Mg3Nb–amorphous ZrO2 interface; ML-r2SCAN (remark: a learned potential made the glass); rigid work of separation: 1.96 J/m2
GaAl3Sb4 (P-43m); ML-HSE06; electronic contribution to the dielectric constant: 10.9
monolayer antimonene on CoSi2(111); ML-r²SCAN+rVV10; unrelaxed W_sep: 0.79 J/m2
TeMoSeO7 (P2_1/c); ML-r2SCAN (remark: without LO-TO splitting); highest optical phonon frequency at Γ: 999 cm^-1
BeTe (P6_3mc), lithium interstitial (Li(i)); an ML model of the study of a defect (r²SCAN, against HSE06's band edges) (remark: further charges may be stable); defect formation energy E_f (EF at midgap, most favorable chemical potentials): 1.56 eV
Ca3TlGe4H4NCl18 (Pc); ML-HSE06; predicted bandgap energy: 4.81 eV
CaAg2Ba (I4/mmm); ML-r2SCAN; formation energy from the elements: -0.23 eV/atom
N22F18O6 (C2); ML-r²SCAN+rVV10; hole effective mass: 16.8 m_0
fcc Cu (111) contact on cubic MgAl2O4 (111); ML-r²SCAN+rVV10 with HSE06 band edges (remark: this method failed a lab check); n-type barrier height: 3.67 eV
Na2Co24Pt8N7 (I4/mmm); ML-r2SCAN; formation energy from the elements: -0.07 eV/atom
SrRhO(BO3) (Pnma), (101) facet, from the bulk band edges; ML-HSE06; valence band maximum below the vacuum level: 5.45 eV
C6H4Cl3CsN2O3 (P2_1/m); ML-r2SCAN (remark: without LO-TO splitting); highest optical phonon frequency at Γ: 3348 cm^-1